crystal, symmetry, method, valence spin splitting [meV]
BaGaAlS4, Cmcm, ML-r²SCAN + spin-orbit coupling, 0.00
In4SbPSe10, P-1, ML-r²SCAN + spin-orbit coupling, 0.00
RbHfO(AsO4), Pna21, ML-r²SCAN + spin-orbit coupling, 0.09
KRbCd2Cu2S4, Cmme, ML-r²SCAN + spin-orbit coupling, 0.00
Ba2AlSbS5, Cmc21, ML-r²SCAN + spin-orbit coupling, 2.13
NaInSr2O4, I-4m2, ML-r²SCAN + spin-orbit coupling, 0.03
BaMgS2, Cmcm, ML-r²SCAN + spin-orbit coupling, 0.00
TiV2MoO10, Pc, ML-r²SCAN + spin-orbit coupling, 0.01
AgTeF5, Pna21, ML-r²SCAN + spin-orbit coupling, 9.27
BaPdF5, P-1, ML-r²SCAN + spin-orbit coupling, 0.00
Li5CoH8, Cmmm, ML-r²SCAN + spin-orbit coupling, 0.00
YGaSbTe7, P-4, ML-r²SCAN + spin-orbit coupling, 28.82
Rb3SbAs2S6O3, P-1, ML-r²SCAN + spin-orbit coupling, 0.00
Na(H2)(ZnH), P1, ML-r²SCAN + spin-orbit coupling, 0.43
Ac2SSbI, Pm, ML-r²SCAN + spin-orbit coupling, 4.96
Ni(AsF6)F, P-1, ML-r²SCAN + spin-orbit coupling, 0.00
CdBeTe2, Cm, ML-r²SCAN + spin-orbit coupling, 1.39
PdTeO4, C2/c, ML-r²SCAN + spin-orbit coupling, 0.00
Li4Ge3TiO10, P1, ML-r²SCAN + spin-orbit coupling, 0.12
BaGeB2S6, P1, ML-r²SCAN + spin-orbit coupling, 4.48
Ba2N2Te, C2/m, ML-r²SCAN + spin-orbit coupling, 0.00
Mo2ZrF6, P-3m1, ML-r²SCAN + spin-orbit coupling, 0.00
HgNaF3, P-1, ML-r²SCAN + spin-orbit coupling, 0.00
KUTaS6, P312, ML-r²SCAN + spin-orbit coupling, 60.72
Li2CdCaS4, Pmn21, ML-r²SCAN + spin-orbit coupling, 0.03
NaVTeO6, Cm, ML-r²SCAN + spin-orbit coupling, 0.53
NaAg(NO3)2, C2/c, ML-r²SCAN + spin-orbit coupling, 0.00
MgGa2Se2O2, P4122, ML-r²SCAN + spin-orbit coupling, 0.06
C18H14FPO3Te, P-1, ML-r²SCAN + spin-orbit coupling, 0.00
LaSiSbO6, P312, ML-r²SCAN + spin-orbit coupling, 14.38
RbMgScTe3, Cmcm, ML-r²SCAN + spin-orbit coupling, 0.00
C5H4, I-4m2, ML-r²SCAN + spin-orbit coupling, 0.00